Wherever a method is named below, the value is a machine-learned estimate of what it would give, not a calculation or measurement. Some random noise has been added.

When the 1NN complex of As on the O sublattice with substitutional Cd on the Zn site in ZnO is treated with estimated HSE06, the binding energy (neutral pair relative to its separate neutral parts, positive if bound) is about -0.4 eV.
Estimated pair binding energy (neutral charge states, negative if unbound) for N at a site normally held by P directly beside a single Mn atom replacing Ga in GaP (estimated HSE06): 0.3 eV.
At the estimated HSE06 level, the pairing energy (isolated neutral defects minus neutral pair, positive if bound) for an extra Ru atom on the monolayer as a nearest neighbour of the Na adatom in monolayer MoS2 is 1.4 eV.
Modelling an interstitial Zr atom as a nearest neighbour of interstitial Zr in θ-Al2O3 with estimated HSE06, one finds that the binding energy (cost of moving the two defects far apart, all species neutral) is 0.5 eV.
Checked the estimated HSE06 pair binding energy for Mg at a site normally held by Al and a single Nb atom replacing Al on neighbouring sites in α-Al2O3 (remark: all defects neutral) and got 6.9 eV.
In estimated HSE06, the neutral binding energy (referenced to the two isolated neutral defects, positive if pairing is favoured) associated with one Zn atom in an interstitial position as a nearest neighbour of the Te_N substitutional defect in β-Si3N4 is 0.5 eV.
Within the estimated HSE06 approximation, the neutral-state binding energy for the 1NN complex of a single B atom replacing Si with Pd substituting for Si in Si3N4 (P63/m) takes the value 1.7 eV.
The defect-defect binding energy that estimated HSE06 assigns to WSe2 (P63/mmc) in which a single Se vacancy has captured interstitial Au (remark: all defects neutral) is 2.6 eV.
